Calculated results with some random noise added

| Compound | Space group | System | Functional | Remark | Result |
|---|---|---|---|---|---|
| CaF2 | Fm-3m | B migration by the interstitial mechanism, fluorite-type, charge +3 | approximate HSE06 | 1 of the search's elastic bands or relaxations gave no result, which could hide a lower path | 3D migration energy barrier Em 0.76 eV |
| zinc-blende cadmium telluride | - | V(Cd)-mediated Cu(Cd) diffusion, -3 charge state | approximate r2SCAN | The guest and the vacancy have formal charges of one sign, so they may repel, and be kept together only by the definition | 3D migration energy barrier Em 1.18 eV |
| zinc-blende aluminum arsenide | - | V(As)-mediated N(As) diffusion, -1 charge state | approximate r2SCAN | - | 3D migration energy barrier Em 1.9 eV |
| AlN | P63mc | Ar migration by the interstitial mechanism, wurtzite, charge 0 | approximate r2SCAN | r2SCAN's barrier changed by +0.46 eV from the smaller supercell to the larger, so it may not be converged in the cell's size | energy barrier for migration within the (0 0 1) plane 1.12 eV |
| corundum alumina | - | diffusion of interstitial germanium, +4 charge state | approximate r2SCAN | - | 3D migration energy barrier Em 3.58 eV |
| rock-salt titanium carbide | - | V(Ti)-mediated Ta(Ti) diffusion | approximate r2SCAN | The search reached its limit of time before it had tried every likely hop, so a lower path is likelier than usual; The C atoms round a vacancy of Ti can bond to each other in many ways, of which a search meets only some | 3D migration energy barrier Em 6.75 eV |
| rutile titanium dioxide | - | diffusion of interstitial iron, +3 charge state, unpaired electrons: 3 | approximate r2SCAN | The test that the top is a first-order saddle didn't settle; If the spin changes on the way, to 5 unpaired electrons, the barrier in r2SCAN could be as low as 0.20 eV; In HSE06 the form with 5 unpaired electrons is 0.30 eV lower, and its own barrier is 0.24 eV | migration barrier Em in the [0 0 1] direction 0.59 eV |
| α-quartz silica | - | diffusion of interstitial chromium, +2 charge state, unpaired electrons: 4 | approximate r2SCAN | - | migration barrier Em in the [0 0 1] direction 0.54 eV |
| 3C-silicon carbide | - | V(Si)-mediated S(Si) diffusion, +1 charge state, unpaired electrons: 1 | approximate HSE06 | - | 3D migration energy barrier Em 5.98 eV |
| bixbyite scandium oxide | - | diffusion of interstitial carbon, -2 charge state | approximate r2SCAN | - | 3D migration energy barrier Em 1.55 eV |
| ordered ferroelectric HZO | - | diffusion of interstitial tantalum, +2 charge state, unpaired electrons: 1 | approximate r2SCAN | - | migration barrier Em in the [0 0 1] direction 2.77 eV |
| La2O3 | P-3m1 | Ti migration by the vacancy mechanism, hexagonal, on La's site, paired with a vacancy of La, charge -2 | approximate HSE06 | - | energy barrier for migration within the (0 0 1) plane 1.84 eV |